Estimated by a model fitted to DFT

P63/mmc La(0001) on R-3m RbSmO2(0001) / surrogate r²SCAN+rVV10 (remark: this method failed a lab check: work of separation) / work of separation W$_{sep}$ 0.28 J/m²